Surrogate-model predictions

ML-estimated HSE06 gives the P_Ca-Cl_i pair in CaF2 (Fm-3m) an energy lowering upon pairing, P_Ca(+1) + Cl_i(-1) → P_Ca–Cl_i(0) of 2.09 eV.

ML-estimated HSE06 predicts that a vacancy of Se next to interstitial Ni in 2H-WSe2 (P63/mmc) has an energy released by the reaction v_Se(0) + Ni_i(0) → v_Se–Ni_i(0) of 1.15 eV.

ML-estimated HSE06 gives Cd on the Ga site next to a C interstitial in wurtzite GaN a binding energy (positive if they attract) (Cd_Ga(-1) + C_i(0) → Cd_Ga–C_i(-1)) of 0.44 eV.

ML-predicted HSE06 predicts that a single Nb atom replacing Ga next to P occupying one O site in beta-Ga2O3 (remark: shallow levels aren't counted) has a ε(+7/+5) referenced to the valence band edge of 0.93 eV.

ML-estimated HSE06 predicts that Ta in interstitial configuration, q = +5 in GaP (F-43m) (zinc-blende) has an energy barrier for diffusion (excluding formation) of 2.54 eV.

ML-HSE06 gives Ga occupying one O site paired with Y substituting for La at nearest-neighbour distance in hexagonal La2O3 a binding energy (positive if they attract) (Ga_O(+1) + Y_La(0) → Ga_O–Y_La(+1)) of 0.61 eV.

surrogate HSE06 gives an Al atom occupying a Hf site paired with a Co_i interstitial in monoclinic HfO2 (remark: shallow levels aren't counted) a ε(-1/-2) above the valence band maximum of 5.36 eV.

ML-estimated HSE06 gives a complex of a germanium atom occupying an aluminum site and a strontium atom occupying an aluminum site in wurtzite AlN (P63mc) (remark: shallow levels aren't counted) a ε(+1/0) referenced to the valence band edge of 0.84 eV.

surrogate HSE06 gives a single Zn atom replacing O next to Sb substituting for Ga in InGaZnO4 (P2/m) (an ordered alloy) (remark: shallow levels aren't counted) a +2/+1 level, VBM-referenced of 1.69 eV.

ML-predicted r2SCAN predicts that interstitial W diffusion in GeO2 (P3121) (α-quartz, charge 0) has a migration barrier of 1.8 eV.

ML-estimated HSE06 gives mobile interstitial Co in the +1 charge state in 4H-SiC a migration barrier of 2.26 eV.

surrogate HSE06 gives the Au_Si-Co_i complex in diamond cubic Si (Fd-3m) (remark: shallow levels aren't counted) a thermodynamic 0/-1 level above the valence band of 0.76 eV.